# Output of a DFT surrogate for materials that may not exist

Calculations on orthorhombic La₄ScPt₃ intermetallic (space group Pmm2) with ML-r2SCAN meta-GGA yield an elastic constant C66 of 22 GPa.
With ML-r2SCAN meta-GGA, we obtain for tetragonal indium tin telluride In₅Sn₂Te (space group I4/mcm) an elastic constant C66 of 9 GPa.
Calculations on monoclinic sodium yttrium chloride Na₃YCl₆ (space group P2₁/c) with ML-r2SCAN+rVV10 yield an elastic constant C66 of 14 GPa.
Calculations on orthorhombic MoNiAl₂ intermetallic (space group Fmmm) with ML-r2SCAN meta-GGA yield an elastic constant C66 of 106 GPa.